## bismuth-II, dilute solid solution of tungsten
ML-r2SCAN+rVV10 results
impurity solution energy relative to its pure element: 3.55 eV

## Zr5Si3 on AlN(0001)
ML-r²SCAN results
areal energy density of the interface: 2.13 J/m^2

## Ag₆Th₆YSe₅ (space group P6₃/mmc)
ML-r²SCAN results
ΔEf: -0.97 eV atom⁻¹

## Hf₇Ca₂O₁₆ (space group P3̄1m), at a temperature of 300 K
ML-r²SCAN results
κ_lat without phonon-isotope scattering: 4.4 W m⁻¹ K⁻¹

## amorphous S75Mg25 oxide
ML-HSE results
remark: a learned potential made the glass
predicted E_gap (incl. tail states): 5.52 eV

## ordered LiInTe₁.₅S₀.₅ (space group C2), vacancy on the sulfur sublattice
ML-HSE results
remark: further charges may be stable
acceptor ionization energy (0/-1): 2.09 eV

## TiNi on CdTe(001)
ML-r2SCAN with HSE06 band edges results
remark: this method failed a lab check
electron barrier height: 0.37 eV

## a-Bi₃₄Se₂₇S₂₂Te₁₇
ML-r2SCAN+rVV10 results
remark: a learned potential made the glass
density: 5.89 g/cc

## interface of Sr₀.₅Pb₀.₅TiO₃ with NaSbO₃, coherently strained to (001)-oriented GdScO₃
an ML model of a dielectric-dependent hybrid + spin-orbit coupling results
remark: this method failed a lab check
conduction-band offset (NaSbO₃ minus Sr₀.₅Pb₀.₅TiO₃): -1.34 eV

## PtZnF₆ (space group R3̄), dysprosium substituting for platinum
ML-r2SCAN with HSE06 band edges results
remark: further charges may be stable; 4f levels left out
acceptor ionization energy (0/-1): 1.24 eV

## a-Al₀.₇Si₀.₃O₁.₀₈N₀.₃₈
ML-r²SCAN results
remark: a learned potential made the glass
predicted E_gap (incl. tail states): 3.39 eV

## AcBO₃ (space group P2₁/m), (102) slab, from the bulk band edges
ML-r²SCAN results
E_vac − E_VBM: 5.87 eV

## lead aluminate (PbAl₂O₄) (space group P2₁)
ML-r²SCAN results
isotope-pure κph at T = 300 K, averaged over directions (BTE, r2SCAN): 2.08 W m⁻¹ K⁻¹

## AlZn₄Co (space group I4/mcm)
ML-r²SCAN results
plasma frequency ωp: 3.33 eV

## Na2LaYH12Os2 (space group P21/c)
ML-HSE results
predicted energy gap: 3.51 eV

## amorphous Si65Mg35 oxynitride with 32% N
ML-HSE results
remark: a learned potential made the glass
predicted E_gap (incl. tail states): 4.32 eV